Neural-network predictions:

compound, symmetry, functional, remark, result
Fd-3m YNi2 (110)/P63cm YInO3 (10-10), -, ML-r²SCAN+rVV10 with HSE06 band edges, this method failed a lab check, electron Schottky barrier 0.09 eV
Ca4Zn2In5Ga4(100) slab, C2/m, ML-DFT (r2SCAN), -, E_vac − E_F 3.73 eV
Cs2CrCl6, P63mc, ML-r²SCAN+U+rVV10, -, average electron effective mass 6.5 m_e
Al(111) on C(0001) (graphite structure), -, ML-r²SCAN+rVV10, this method failed a lab check, work of separation W_sep 0.35 J m⁻²